Estimates for ideal, clean interfaces

R-3m RbTbSe₂ (0001) deposited on R-3m Ge₄As₂Te₇ (0001) was studied in ML-predicted r2SCAN+rVV10, where its work of separation (WoS) equals 0.28 J/m².